Machine-learning estimates, not calculations

* Ag (111)/Nb3Pt (111) junction: estimated r²SCAN+rVV10 interfacial work of separation 2.93 J m-2